BaLi2BMo2HO10 (space group P2_1/c, #14); ML-DFT-r2SCAN; static ε_r: 8
LaAlO3 (space group Pnma, #62); ML-DFT-r2SCAN; static ε_r: 24